# Neural-network predictions for possibly hypothetical materials

We ran ML-DFT-r2SCAN on CdCu2Mg [Fm-3m] and found that its bulk resistivity at room temperature is 4.30 μΩ·cm.
We ran ML-PBEsol+SOC on tantalum arsenide (TaAs) [P63/mmc] and found that its bulk resistivity at room temperature is 31.0 μΩ·cm.